Within ML-r2SCAN, amorphous Au45Fe45B10 (remark: a learned potential made the glass) is found to have a formation energy per atom of 0.06 eV atom⁻¹. Fe72Cr7Co7B14 amorphous alloy was studied in ML-r2SCAN (remark: a learned potential made the glass), where its formation energy per atom equals 0.10 eV atom⁻¹.